According to ML-r2SCAN+rVV10, BL NbCoTe2 (remark: this method failed a lab check) has a work of separation of 0.372 J/m².